Estimates from a network trained on simulations for known or invented materials (not first-principles results):

We ran ML-r2SCAN on amorphous 69SiO<sub>2</sub>·31MgO (remark: a learned potential made the glass) and found that its formation energy is -2.91 eV/atom.
When amorphous Si83Ge13Ga4 oxide is calculated with ML-r2SCAN with HSE06's shift (remark: a learned potential made the glass; this method failed a lab check), the estimated optical band gap E<sub>g</sub> from the Tauc plot is 6.19 eV.
When a-Si<sub>32</sub>C<sub>34</sub>O<sub>11</sub>H<sub>23</sub> (density 1.988 g/cm³) is calculated with ML-r2SCAN+rVV10 (remark: a learned potential made the glass), the formation energy is -0.36 eV/atom.
When a-Nb<sub>57</sub>As<sub>22</sub>Sb<sub>7</sub>Se<sub>14</sub> is calculated with ML-r2SCAN+rVV10 (remark: a learned potential made the glass), the mass density ρ<sub>m</sub> is 7.24 g/cm³.
We ran ML-r2SCAN on Y<sub>2</sub>ScIn<sub>2</sub> (P4/mbm) and found that its ΔH<sub>f</sub> is -0.52 eV/atom.
When hydrogen in an interstitial position (H<sub>i</sub>) in Sn<sub>2</sub>Ta<sub>2</sub>O<sub>9</sub> (P2/m) is calculated with ML-r2SCAN with HSE06 band edges (remark: further charges may be stable), the acceptor level (0/-1) above E<sub>v</sub> is 3.97 eV.
We ran ML-r2SCAN+rVV10 on ZrTe<sub>2</sub>(0001) deposited on BaSrTi<sub>2</sub>O<sub>6</sub>(100) [perovskite (110)] (remark: this method failed a lab check) and found that its work per unit area to separate the interface into two free surfaces is 0.32 J/m2.
When zinc vacancy hopping in Sr<sub>2</sub>ZnSb<sub>2</sub> (Ibam) (ion charge: 2, path: the easiest) is calculated with ML-HSE06 on a learned potential's paths, the migration energy ΔE<sub>m</sub> is 1.20 eV.
When Ba<sub>3</sub>LaO<sub>4</sub> (P2/c) is calculated with ML-r2SCAN+rVV10, the modulus of rigidity is 44.4 GPa.
We ran ML-r2SCAN+rVV10 with HSE06 band edges on Rh(111) deposited on BiF<sub>3</sub>(100) (remark: this method failed a lab check) and found that its E<sub>c</sub> − E<sub>F</sub> at the interface is 2.21 eV.
We ran ML-r2SCAN+rVV10 on a-Y<sub>48</sub>H<sub>52</sub> (density 2.124 g/cm³) (remark: a learned potential made the glass) and found that its formation energy is -0.69 eV/atom.
When KTmS<sub>2</sub>(0001) (R-3m) (from the bulk band edges) is calculated with ML-r2SCAN+rVV10 (remark: 4f levels left out), the IP is 2.00 eV.
When KBaTeF (P4/nmm) is calculated with ML-r2SCAN, the electron effective mass m* is 0.53 m_0.
When InMo<sub>3</sub>Se<sub>6</sub>(11-21) (P-62m) is calculated with ML-r2SCAN, the WF is 4.79 eV.
We ran ML-r2SCAN+rVV10 on the Ta-ended TaB<sub>2</sub>(0001)–Ni(111) interface (remark: this method failed a lab check) and found that its reversible work per unit area to separate the interface into two free surfaces is 5.60 J/m2.
We ran ML-r2SCAN+rVV10 on a-Al<sub>0.63</sub>Ti<sub>0.37</sub>O<sub>1.562</sub>N<sub>0.082</sub> (remark: a learned potential made the glass) and found that its tensile modulus is 151 GPa.